# Estimates from a network trained on simulations for real and hypothetical materials

ML-DFT (r2SCAN) run on a-Ni79Ta9Al5C7 (at.%) (remark: a learned potential made the glass; the modulus is about 15% above a fully relaxed glass's) finished: Young's modulus = 131 GPa
ML-DFT (r2SCAN) run on Rb3Al6Ag3Se4S8 [No. 2] finished: r2SCAN electronic dielectric constant = 4.31
ML-r²SCAN+rVV10 run on MoSi2(001) covered by Rh(001) (remark: this method failed a lab check) finished: W_sep = 5.43 J m-2
ML-r²SCAN+rVV10 run on defect chalcopyrite ZnIn2Se4(001) on top of cubic Si(111), fit 2 (remark: this method failed a lab check) finished: W_sep = 1.60 J m-2
ML-r²SCAN+rVV10 run on glassy Ge28As35Se19S18 (at.%) (remark: a learned potential made the glass) finished: formation energy E_f = -0.07 eV per atom
ML-DFT (r2SCAN) run on Sb3Ru/amorphous Al2O3 stack (remark: a learned potential made the glass) finished: unrelaxed work of adhesion = 0.16 J m-2
ML-r²SCAN with HSE06 band edges run on YCu5/Si(110) metal-semiconductor junction (remark: this method failed a lab check) finished: Φ_Bn = 0.41 eV
ML-r²SCAN, quasi-harmonic to first order run on Sc10Cu3Ge2Ir9Au2 [Pmmm] finished: mean linear thermal expansion coefficient at room temperature from r2SCAN = 9.5 10⁻⁶/K
ML-HSE06 + SOC run on InP0.9375Sb0.0625/In0.75Al0.25As on AlSb(001) (remark: this method failed a lab check) finished: barrier height for holes going from the first layer to the second layer = -0.07 eV
ML-DFT (r2SCAN) run on ZnCd9B6Mo3N18 [I212121] finished: high-frequency dielectric constant = 7.27
ML-r²SCAN+rVV10 run on stack of two PtNI monolayers (remark: this method failed a lab check) finished: work of separation W_sep = 0.302 J m-2
ML-hybrid DFT (HSE06) run on CaZrO3(210) surface [No. 221], from the bulk band edges finished: ionization potential (IP) = 5.92 eV
an ML model of a dielectric-dependent hybrid + SOC run on SrSnO3/KTaO3 interface (substrate: BiAl0.25Sc0.75O3(001)) (remark: this method failed a lab check) finished: barrier height for electrons going from the first layer to the second layer = -0.40 eV
ML-r²SCAN+rVV10 with HSE06 band edges run on ordered W0.875Mo0.125Se2 [No. 187], interstitial hydrogen (remark: further charges may be stable) finished: acceptor ionization energy (-/0) = 1.43 eV
ML-r²SCAN+rVV10 run on Ba(H2VO2)2 [No. 68] finished: electron effective mass = 2.60 m₀
ML-r²SCAN+rVV10 with HSE06 band edges run on monolayer SnSe2 on CoSi2(110) (remark: this method failed a lab check) finished: Φ_Bn = 0.29 eV
ML-r²SCAN+rVV10 run on glassy Si0.6Ba0.4O0.8N0.53 (remark: a learned potential made the glass) finished: Young's modulus = 72 GPa
ML-DFT (r2SCAN) run on LiMg2GaS4 [I-42m] finished: high-frequency dielectric constant = 4.12
ML-r²SCAN+rVV10 with HSE06 band edges run on P4/nmm SrHBr(001) on Pm-3m CsAu(100) finished: barrier height for holes going from the film to the substrate = -2.10 eV
ML-DFT (r2SCAN) run on AgThTe(11-1) surface [No. 12] finished: specific surface energy = 0.60 J m-2
ML-HSE06 + SOC run on Zn0.5Cd0.5Se/In0.375Al0.625As interface (substrate: InP(001)) (remark: this method failed a lab check) finished: barrier height for electrons going from the first layer to the second layer = 0.51 eV
ML-DFT (r2SCAN) run on La2MgGe2(130) surface [No. 65] finished: WF = 3.24 eV
an ML model of the study of adsorption in HSE06+D4 (starting from r²SCAN's structures) run on Pt2Ag(11-21) surface [No. 189] finished: ΔE_Cl* (HSE06+D4) = -1.07 eV
ML-DFT (r2SCAN) run on Th5Rh4Zn [No. 123] finished: predicted band-gap energy = 0.00 eV
ML-DFT (r2SCAN) run on CaV on amorphous HfO2 (remark: a learned potential made the glass) finished: unrelaxed work of adhesion = 2.95 J m-2
ML-hybrid DFT (HSE06) run on HfPtSnO6 [No. 102] finished: predicted band-gap energy = 3.12 eV
ML-DFT (r2SCAN) run on Sc4Ti2SnGeN4 [No. 166] finished: ΔE_f = -1.59 eV per atom
ML-r²SCAN+rVV10 with HSE06 band edges run on tetragonal Sn(100) contact on α-Li3N(10-10) (remark: this method failed a lab check) finished: Φ_Bn = 0.57 eV
ML-HSEsol run on RbMg11Se8S4 [No. 1] finished: ΔE_f = -1.40 eV per atom
ML-r²SCAN with HSE06 band edges run on Y2In/c-BN(110) metal-semiconductor junction (remark: this method failed a lab check) finished: Φ_Bn = 2.75 eV
ML-DFT (r2SCAN) run on Bi in Ni at 900 K finished: grain-boundary segregation free energy ΔG_seg = -1.13 eV
ML-r²SCAN+rVV10 with HSE06 band edges run on tetragonal CuAlS2(110) on orthorhombic Ag2GeS3(010) finished: barrier height for holes going from the film to the substrate = -0.13 eV